Within ML-r²SCAN, cubic intermetallic Zr6ZnBi in Pm-3 is found to have an intrinsic resistivity at 300 K of 66 micro-ohm cm. Within ML-PBEsol, trigonal Th14Al4Ga7Tc14Ru in P3m1 is found to have an intrinsic resistivity at 300 K of 135 micro-ohm cm.